Estimates, from a fitted model

# ML-estimated Debye characteristic temperature [K]; ML-estimated volume per atom [Å³]; ML-estimated thermal conductivity [W/(m K)]; ML-estimated bulk modulus [GPa]
Er5Sn2Ru: 220, 25.4, 2.2, 71
Co7.98Fe1.02S8: 430, 14.33, 6.4, 116
NaLaV4O12 (C2/c): 360, 13.93, 2.2, 65
LaRu4Bi12: 170, 26.3, 1.1, 79
NdMnAg4: 200, 19.70, 16, 79
Li2Sm3Ge6Ir6Pd14: 240, 15.92, 9, 159
Si0.08Ru2P0.92 (P4/nmm): 370, 13.15, 7.5, 255
V1.54Os0.46: 450, 13.67, 44, 243